Surrogate-model predictions (not simulated directly):

YErW$_{8}$Se$_{3}$S$_{18}$ (space group P$\bar{1}$); ML-r2SCAN (remark: 4f levels left out); predicted change in band gap per unit volumetric strain 0.8 eV
Ga$_{2}$MoO$_{6}$ (space group P4$_{2}$/mnm); ML-r2SCAN; predicted change in band gap per unit volumetric strain -0.6 eV
AuPO$_{2}$ (space group C2); ML-r2SCAN+rVV10; predicted change in band gap per unit volumetric strain 3.7 eV
Ho$_{2}$CdTe$_{4}$ (space group Fd$\bar{3}$m); ML-r2SCAN (remark: 4f levels left out); predicted change in band gap per unit volumetric strain 1.7 eV
Y$_{2}$RuSe$_{4}$S$_{2}$ (space group P3m1); ML-r2SCAN+rVV10; predicted change in band gap per unit volumetric strain 1.6 eV
BaZnOSe (space group P6$_{3}$mc); ML-r2SCAN; predicted change in band gap per unit volumetric strain -3.6 eV
alpha-zinc(II) sulfate; ML-r2SCAN; predicted change in band gap per unit volumetric strain -4.8 eV
C4H6CuN6Ag2O4 (space group P2/c); ML-r2SCAN+rVV10; predicted change in band gap per unit volumetric strain 0.6 eV
C$_{2}$H$_{4}$Li$_{2}$N$_{2}$O$_{6}$Se (space group P2$_{1}$/c); ML-r2SCAN+rVV10; predicted change in band gap per unit volumetric strain 0.4 eV
Mn$_{3}$Zn$_{2}$Pt$_{2}$O$_{11}$ (space group P$\bar{1}$); ML-r2SCAN+U; predicted change in band gap per unit volumetric strain -0.6 eV
BaTiIrO6 (space group P-31c); ML-r2SCAN; predicted change in band gap per unit volumetric strain 0.4 eV
FeAs$_{2}$F$_{8}$ (space group P$\bar{1}$); ML-r2SCAN+U+rVV10; predicted change in band gap per unit volumetric strain 0.2 eV
MnIn2SrO6 (space group R3); ML-r2SCAN+U; predicted change in band gap per unit volumetric strain -4.6 eV
Ge$_{2}$TePt$_{2}$Au$_{4}$O$_{7}$ (space group P4/mbm); ML-r2SCAN; predicted change in band gap per unit volumetric strain 0.9 eV
ordered Sr$_{0.5}$Ca$_{0.5}$Se (space group R$\bar{3}$m); ML-r2SCAN+rVV10; predicted change in band gap per unit volumetric strain 2.5 eV
ErCdAsO (space group P4/nmm); ML-r2SCAN (remark: 4f levels left out); predicted change in band gap per unit volumetric strain -2.5 eV
Li$_{2}$GaSbS$_{4}$ (space group P1); ML-r2SCAN; predicted change in band gap per unit volumetric strain 3.0 eV
Hg$_{2}$BeS$_{3}$ (space group Cmc2$_{1}$); ML-r2SCAN; predicted change in band gap per unit volumetric strain -2.5 eV
BaSr$_{2}$MgTe$_{4}$ (space group Cmcm); ML-r2SCAN+rVV10; predicted change in band gap per unit volumetric strain 2.3 eV
Ca$_{2}$CrPO$_{7}$ (space group Cm); ML-r2SCAN+U; predicted change in band gap per unit volumetric strain -0.5 eV
Sr5Sm8Mn4O21 (space group I4/m); ML-r2SCAN+U (remark: 4f levels left out); predicted change in band gap per unit volumetric strain 4.1 eV
Cd3AsIBr2 (space group Pm); ML-r2SCAN+rVV10; predicted change in band gap per unit volumetric strain -0.4 eV
CaSbO$_{4}$ (space group C2/m); ML-r2SCAN+U; predicted change in band gap per unit volumetric strain -1.1 eV
HfZrTi2Pb4O12 (space group P-6m2); ML-r2SCAN+rVV10; predicted change in band gap per unit volumetric strain 1.3 eV
C$_{12}$H$_{24}$Br$_{2}$CaAs$_{6}$O$_{7}$ (space group C2); ML-r2SCAN+rVV10; predicted change in band gap per unit volumetric strain 0.6 eV
C$_{12}$H$_{8}$CaN$_{10}$S$_{2}$ (space group P$\bar{1}$); ML-r2SCAN+rVV10; predicted change in band gap per unit volumetric strain 0.5 eV
Ag3RhHfO5 (space group P-1); ML-r2SCAN; predicted change in band gap per unit volumetric strain -1.2 eV
Sr$_{2}$CaSb$_{2}$ (space group Ibam); ML-r2SCAN+rVV10; predicted change in band gap per unit volumetric strain 2.3 eV
La$_{2}$FeSO$_{6}$ (space group P2$_{1}$/c); ML-r2SCAN+U; predicted change in band gap per unit volumetric strain 0.2 eV
Li2PbZnO4 (space group P2/m); ML-r2SCAN+U+rVV10; predicted change in band gap per unit volumetric strain -1.0 eV
GeV$_{2}$MoO$_{6}$ (space group R3); ML-r2SCAN+U; predicted change in band gap per unit volumetric strain 1.2 eV
Cr(ClO$_{3}$)$_{3}$ (space group P6$_{3}$); ML-r2SCAN; predicted change in band gap per unit volumetric strain -0.5 eV